Ga₀.₆₂₅Al₀.₃₇₅Sb/In₀.₈₇₅Ga₀.₁₂₅As₀.₆₈₇₅P₀.₃₁₂₅ heterojunction on InAs(001) by ML-HSE06+SOC (remark: this method failed a lab check) → conduction band offset ΔE_c (positive if lower in Al₀.₃₇₅Ga₀.₆₂₅Sb) -1.1 eV
Li₆SbN [P1, triclinic], Si-on-N substitution, under the most favorable growth conditions for the defect by ML-r²SCAN with HSE06 band edges (remark: further charges may be stable) → defect formation energy at mid-gap 3.1 eV
TiO₂-ZrO₂-La₂O₃ glass (40 mol% ZrO₂ and 11.1 mol% La₂O₃, balance TiO₂) by ML-DFT-r2SCAN (remark: a learned potential made the glass) → static relative permittivity ε_r 26
bilayer PdGe2O6 by ML-r²SCAN+rVV10 (remark: this method failed a lab check) → reversible work of separation per unit interface area 0.42 J m-2
Ca₂SrS₃ [Fm3̄c, cubic] by ML-DFT-r2SCAN → E_form -2.5 eV atom⁻¹
PtBi₂/BeTe(110) interface by ML-r²SCAN with HSE06 band edges (remark: this method failed a lab check) → Schottky barrier Φ_n 1.8 eV
H₁₅O₁₄Si₇₁ glass (mass density 2.176 g cm⁻³) by ML-r²SCAN+rVV10 (remark: a learned potential made the glass) → E_form -0.4 eV atom⁻¹
YbYMnSe₅ [Pmn2₁, orthorhombic] by ML-r²SCAN+rVV10 → predicted VBM–CBM gap 0.0 eV
Cd₂ZnBeS₄ [I4̄, tetragonal] by ML-r²SCAN+rVV10 → effective hole mass 0.9 m₀
ScBC2 [P4/mbm] by ML-DFT-r2SCAN → E_form -0.4 eV atom⁻¹
TaO₂(100)/SiO₂(101) [P4₁2₁2] stack by ML-r²SCAN+rVV10 with HSE06 band edges (remark: this method failed a lab check) → Schottky barrier Φ_n 2.6 eV
FeSi₂As₆PtRh₅ [P4̄m2, tetragonal] by ML-DFT-r2SCAN → modulus of rigidity 62 GPa